Neural-network predictions for known or invented materials.

Q: What does ML-DFT (r2SCAN) give for MnFe₃Ag₂Pd₁₄ in P-6m2?
A: The longitudinal sound velocity is 4.72 km/s.

Q: What does ML-r²SCAN+rVV10 give for Ba₂MgBi₃ in Pmm2?
A: The imaginary dielectric function ε_2 (interband only) at 1.5 eV is 9.7.

Task: estimate the ML-hybrid DFT (HSE06) result for a Cr-on-Mg substitution (Cr_{Mg}) in SrMgO₂ in Cmcm (remark: further charges may be stable).
Answer: (0/−1) charge transition level below the CBM 0.46 eV

Task: estimate the ML-DFT (r2SCAN) result for La₃Pt₈Zn in R3m.
Answer: Pugh's ratio B/G 3.02